A fitted model's guesses (not calculations).

When the calcium antimonide Ca5Sb2 (space group C2/c, monoclinic) is calculated with ML-r2SCAN+rVV10, the resistivity times mean free path along worst axis is 152 ×10⁻¹⁶ Ω m².
When intermetallic YNiPtGa2 (space group P4/nmm, tetragonal) is calculated with ML-r2SCAN, the resistivity times mean free path along worst axis is 26.3 ×10⁻¹⁶ Ω m².
We ran ML-r2SCAN on Sr6YIn20Ir9Pd (space group P1, triclinic) and found that its resistivity times mean free path along worst axis is 54 ×10⁻¹⁶ Ω m².
We ran ML-r2SCAN on intermetallic La2IrPt4In3 (space group P-4m2, tetragonal) and found that its resistivity times mean free path along worst axis is 34.9 ×10⁻¹⁶ Ω m².
We ran ML-r2SCAN on intermetallic InTa5W6 (space group Immm, orthorhombic) and found that its resistivity times mean free path along worst axis is 14.8 ×10⁻¹⁶ Ω m².
We ran ML-r2SCAN+rVV10 on SeInBi3 (space group Pnna) and found that its resistivity times mean free path along worst axis is 102 ×10⁻¹⁶ Ω m².
We ran ML-r2SCAN on ordered TaW0.8Mo0.2 (space group Pmmn, orthorhombic) and found that its resistivity times mean free path along worst axis is 9.5 ×10⁻¹⁶ Ω m².
We ran ML-r2SCAN on Fe7CoBAs4 (space group R-3m, rhombohedral) and found that its resistivity times mean free path along worst axis is 32.7 ×10⁻¹⁶ Ω m².
We ran ML-r2SCAN on Pd2InGa (space group P21) and found that its resistivity times mean free path along worst axis is 17.4 ×10⁻¹⁶ Ω m².
When intermetallic Y8Ag2Mg (space group C2/m, monoclinic) is calculated with ML-r2SCAN, the resistivity times mean free path along worst axis is 43.2 ×10⁻¹⁶ Ω m².
When La6Ir3Ga (space group Pnnm) is calculated with ML-r2SCAN, the resistivity times mean free path along worst axis is 55 ×10⁻¹⁶ Ω m².
When intermetallic NiPt4V3 (space group P4/mmm, tetragonal) is calculated with ML-r2SCAN, the resistivity times mean free path along worst axis is 20.7 ×10⁻¹⁶ Ω m².
We ran ML-r2SCAN on intermetallic Co5Ni6Rh (space group Cmmm, orthorhombic) and found that its resistivity times mean free path along worst axis is 10.0 ×10⁻¹⁶ Ω m².
We ran ML-r2SCAN on Sm2F2Pb (space group P4/mbm, tetragonal) and found that its resistivity times mean free path along worst axis is 103 ×10⁻¹⁶ Ω m².
When intermetallic AgGa6Sn (space group P-1, triclinic) is calculated with ML-r2SCAN, the resistivity times mean free path along worst axis is 12.6 ×10⁻¹⁶ Ω m².
When intermetallic CeMnLa11 (space group C2/m, monoclinic) is calculated with ML-r2SCAN, the resistivity times mean free path along worst axis is 38.1 ×10⁻¹⁶ Ω m².
When the scandium germanide ScGe (space group Pnma, orthorhombic) is calculated with ML-r2SCAN, the resistivity times mean free path along worst axis is 45.3 ×10⁻¹⁶ Ω m².
When the scandium lead telluride ScPbTe (space group P4/nmm, tetragonal) is calculated with ML-r2SCAN, the resistivity times mean free path along worst axis is 61 ×10⁻¹⁶ Ω m².
We ran ML-r2SCAN on the lanthanum zirconium zinc boride LaZr2Zn2B (space group P4/mmm, tetragonal) and found that its resistivity times mean free path along worst axis is 37.8 ×10⁻¹⁶ Ω m².
We ran ML-r2SCAN on intermetallic CaAg5Ga7 (space group Imm2, orthorhombic) and found that its resistivity times mean free path along worst axis is 19.1 ×10⁻¹⁶ Ω m².
When MgCu2Al5 (space group Immm) is calculated with ML-r2SCAN, the resistivity times mean free path along worst axis is 14.1 ×10⁻¹⁶ Ω m².
We ran ML-r2SCAN on intermetallic TiAuGaLa (space group Pmmm, orthorhombic) and found that its resistivity times mean free path along worst axis is 27.7 ×10⁻¹⁶ Ω m².
When Na2BPd12Rh (space group Pmn21, orthorhombic) is calculated with ML-r2SCAN, the resistivity times mean free path along worst axis is 22.5 ×10⁻¹⁶ Ω m².
When BaSSb3 (space group Pbcm, orthorhombic) is calculated with ML-r2SCAN+rVV10, the resistivity times mean free path along worst axis is 223 ×10⁻¹⁶ Ω m².